Estimated by a model fitted to DFT

- pyrite-type PdSb2(100) on cubic Mg2Ge(110): surrogate r²SCAN+rVV10 (remark: this method failed a lab check: work of separation) work of separation 1.22 J/m²
- Fm-3m LaH2(111) on P-3m1 SrZn2P2(0001): surrogate r²SCAN+rVV10 (remark: this method failed a lab check: work of separation) work of separation 1.8 J/m²
- bcc Mo(111) on hexagonal ZnS(0001)B: surrogate r²SCAN+rVV10 (remark: this method failed a lab check: work of separation) work of separation 2.34 J/m²
- hexagonal LaGa2(10-12) on hexagonal GaS(0001): surrogate r²SCAN+rVV10 (remark: this method failed a lab check: work of separation) work of separation 0.73 J/m²
- hexagonal YB2(10-11) on TiO2(110) [P42/mnm]: surrogate r²SCAN+rVV10 (remark: this method failed a lab check: work of separation) work of separation 2.26 J/m²
- cubic Fe(100) on MAX-phase Ti2AlN(0001): surrogate r²SCAN+rVV10 work of separation 4.62 J/m²
- F-43m CuI(110) on Fm-3m SrF2(110): surrogate r²SCAN+rVV10 work of separation 0.36 J/m²
- CsCl-type NdZn(110) on β-K2SO4(100): surrogate r²SCAN+rVV10 (remark: this method failed a lab check: work of separation) work of separation 0.55 J/m²
- cubic VH2(111) on trigonal MgBr2(0001): surrogate r²SCAN+rVV10 (remark: this method failed a lab check: work of separation) work of separation 0.2 J/m²
- I4/mmm TiGa3(112) on P63/mmc Re(10-11): surrogate r²SCAN+rVV10 work of separation 4.87 J/m²
- cubic Ar(111) on rhombohedral BaSnF6(11-20): surrogate r²SCAN+rVV10 work of separation 0.15 J/m²
- NaCl-type ThGe(100) on tetragonal WSi2(001): surrogate r²SCAN+rVV10 work of separation 2.32 J/m²